Neural-network predictions for real and hypothetical materials (not simulated directly)

[ML-r2SCAN] TaSr on amorphous HfO2 (remark: a learned potential made the glass; this method failed a lab check): effective work function of the metal on the dielectric = 3.24 eV